Surrogate-model predictions

α-Al2O3, Cl on O's site next to Fe on Al's site | ML-predicted HSE06 | complex binding energy for total charge -1 1.75 eV